Crystal  Symmetry  Theory  Interband contribution to ε_2 at 1.5 eV
Mg10Ag27Sn18Ge5  R-3m  ML-r2SCAN  27
ZrHf4Pt5  P4/mmm  ML-r2SCAN  17
hexagonal Al3B24Ta4Ti2V3  P6/mmm  ML-r2SCAN  26
tetragonal AgCa2Co8  P4/mmm  ML-r2SCAN  25